LaMgB3O7 (Cmme), neutral O vacancy, O-rich / ML-r²SCANh / ΔEf 6.72 eV
CaFe2O4-type O4SrY2, neutral yttrium vacancy (V_Y), Y-rich regime / ML-DFT (r2SCAN) / ΔEf 13.36 eV